Estimates, from a fitted model

ML-estimated formation enthalpy [eV/atom]:
Cu₃Bi₂, 0.07
CoBi2O6, -1.07
CdTe6O13 (R-3), -1.13
Be₃Na₄S₅, -1.28
YBr2, -1.93
PNCl₆, -0.44
MgCrH₂O₅, -1.79
Bi₂Al₈O₁₅, -2.92
YV, 0.06
PIO, -0.86
AlAu₁₃ (#12), -0.05
SrGe₆, -0.22
Cu3Sb, -0.03
Zn4Sb2O9, -1.77
GaBr (gallium(I) bromide), -0.72
CuH₆SeO₇ (#9), -0.95